Estimated by a model fitted to DFT

We ran surrogate r²SCAN+rVV10 on Pm-3m NdCd(100) on Fd-3m ScNi2(100) and found that its work of interfacial separation is 2.98 J m-2.
When I41/amd BaCu2O2(001) on Pnma LaYO3(100) is calculated with surrogate r²SCAN+rVV10, the work of interfacial separation is 1.14 J m-2.